Machine-learning estimates, not calculations

According to surrogate r2SCAN+rVV10, CaF2-type NiSi$_2$(110) grown on rhombohedral NiS(11-20) has a work per unit area to separate the interface into two free surfaces of 1.89 J m-2.